Estimated by a model fitted to DFT

[ML-estimated r²SCAN+rVV10] Rh2P(110)/YIr2(110) interface: ideal work of separation = 3.78 J m⁻²